Estimated by a model fitted to DFT

When Pm-3m VTc(100) on C2/m CuAl(11-2) is calculated with ML-predicted r2SCAN+rVV10, the work of interfacial separation is 4.3 J/m². When I41md NbAs(101) on Immm Nb3B4(001) is calculated with ML-predicted r2SCAN+rVV10, the work of interfacial separation is 3.6 J/m². When an As (0001) (R-3m)/LaNi2 (111) (Fd-3m) junction is calculated with ML-predicted r2SCAN+rVV10, the work of interfacial separation is 1.7 J/m². We ran ML-predicted r2SCAN+rVV10 on R-3m RbTmO2(10-14) on I41/amd TiO2(101) and found that its work of interfacial separation is 1 J/m². When a Ti2InN (0001) (P63/mmc)/SnO2 (100) (P42/mnm) junction is calculated with ML-predicted r2SCAN+rVV10 (remark: this method failed a lab check: work of separation), the work of interfacial separation is 5.2 J/m². We ran ML-predicted r2SCAN+rVV10 on Pt (111)/BeO (11−20) (remark: this method failed a lab check: a work of adhesion's change between two substrates) and found that its work of separation (WoS) is 0.9 J/m². When a Fe (110) (Im-3m)/Ag2SO4 (011) (Fddd) junction is calculated with ML-predicted r2SCAN+rVV10 (remark: this method failed a lab check: work of separation), the work of interfacial separation is 1.5 J/m². When an Al (111) (Fm-3m)/TaNi3 (001) (Pmmn) junction is calculated with ML-predicted r2SCAN+rVV10, the work of interfacial separation is 4 J/m². When P4/mmm TiAl(110) on Fm-3m Ni(100) is calculated with ML-predicted r2SCAN+rVV10, the work of interfacial separation is 4.9 J/m². When Fd-3m NdMg2(110) on R-3m GaGeTe(0001) is calculated with ML-predicted r2SCAN+rVV10 (remark: this method failed a lab check: work of separation), the work of interfacial separation is 1 J/m². We ran ML-predicted r2SCAN+rVV10 on a Fe3Al (111) (Fm-3m)/GaAs (111)B (F-43m) junction (remark: this method failed a lab check: work of separation) and found that its work of interfacial separation is 2.8 J/m². We ran ML-predicted r2SCAN+rVV10 on a HfTe3 (001) (P21/m)/VRh3 (100) (Pm-3m) junction and found that its work of interfacial separation is 2.2 J/m². We ran ML-predicted r2SCAN+rVV10 on Pm-3n Nb3Ge(100) on P6/mmm LaCu2(0001) and found that its work of interfacial separation is 3.6 J/m². We ran ML-predicted r2SCAN+rVV10 on a NdZn (110) (Pm-3m)/InF3 (0001) (R-3c) junction (remark: this method failed a lab check: work of separation) and found that its work of interfacial separation is 2.4 J/m². We ran ML-predicted r2SCAN+rVV10 on a FeAl3Si2 (100) (Pbcn)/SnF3 (100) (Fm-3m) junction (remark: this method failed a lab check: work of separation) and found that its work of interfacial separation is 1 J/m². We ran ML-predicted r2SCAN+rVV10 on R-3m PtCoO2(0001) on Pm-3m NbO(100) and found that its work of interfacial separation is 6.2 J/m².